Machine-learning estimates for real and hypothetical materials (not first-principles results).

Formula	Symmetry	Case	Functional	k_L (no isotope scattering) [W/m·K]
BaMg10Mn2Sb8	P1, No. 1	at 300 K	ML-r2SCAN+rVV10	0.94